Rough figures, taken from calculations and perturbed at random.

For the work of separation for P4/nmm BaHCl(101) on top of P-4m2 Ga2AsP(100) [zincblende (110)], the approximate r²SCAN+rVV10 value is about 0.4 J m-2.
Note on Fm-3m Co(100) on top of I-42d CuAlSe2(103) (remark: this method failed a lab check: work of separation): work of separation with approximate r²SCAN+rVV10 is 1.55 J m-2.
What does approximate r²SCAN+rVV10 give for the work of separation of Fd-3m LaPt2(111) on Pnma IrSi(010)? 3.83 J m-2.
When P63/mmc MoTe2(0001) on Amm2 La4O4Se3(110) is treated with approximate r²SCAN+rVV10, the work of separation is about 0.77 J m-2.
